Estimates for ideal, clean interfaces

At the ML-predicted r2SCAN+rVV10 level, a film of Ba3SnO(110) on Nb(110) shows an interfacial work of separation of 1.2 J m-2.
According to ML-predicted r2SCAN+rVV10, a film of TaIr3(111) on SrCu2O2(100) (remark: this method failed a lab check: work of separation) has an interfacial work of separation of 2.23 J m-2.
At the ML-predicted r2SCAN+rVV10 level, a film of PtGe(001) on Ag2F(10-10) shows an interfacial work of separation of 1.83 J m-2.
At the ML-predicted r2SCAN+rVV10 level, I4/mmm Gd2BiO2(101) on P-421c Pd4S(110) shows an interfacial work of separation of 2.4 J m-2.
According to ML-predicted r2SCAN+rVV10, a film of HoRh(110) on SrTiO3(110) (remark: this method failed a lab check: work of separation) has an interfacial work of separation of 1.86 J m-2.
At the ML-predicted r2SCAN+rVV10 level, a film of YOF(0001) on Te(10-10) shows an interfacial work of separation of 0.23 J m-2.
At the ML-predicted r2SCAN+rVV10 level, a film of RbCl(110) on Mg2Si(110) shows an interfacial work of separation of 0.59 J m-2.
At the ML-predicted r2SCAN+rVV10 level, rock salt-type KBr(001) with a Co(0001) overlayer (remark: this method failed a lab check: a work of adhesion's change between two substrates) shows an interfacial work of separation of 0.42 J m-2.
According to ML-predicted r2SCAN+rVV10, a film of Cu15Si4(110) on V3Si(110) has an interfacial work of separation of 4.7 J m-2.
At the ML-predicted r2SCAN+rVV10 level, a film of Ti5Al2C3(0001) on Zr(0001) shows an interfacial work of separation of 3.73 J m-2.
According to ML-predicted r2SCAN+rVV10, a film of TaN(10-10) [P-6m2] on Tm(10-10) has an interfacial work of separation of 3.42 J m-2.
According to ML-predicted r2SCAN+rVV10, Fm-3m TbAs(100) on Cmcm TaB(010) has an interfacial work of separation of 2.71 J m-2.
At the ML-predicted r2SCAN+rVV10 level, a film of SrPd2(111) on NbIr3(110) shows an interfacial work of separation of 2.81 J m-2.
At the ML-predicted r2SCAN+rVV10 level, a film of Nb4AlC3(0001) on HfGeTe4(010) (remark: this method failed a lab check: work of separation) shows an interfacial work of separation of 2.1 J m-2.
At the ML-predicted r2SCAN+rVV10 level, a film of Cs(100) on Ti6O(0001) shows an interfacial work of separation of 1.03 J m-2.
At the ML-predicted r2SCAN+rVV10 level, a film of Ni3N(0001) on HfMo2(111) shows an interfacial work of separation of 5.26 J m-2.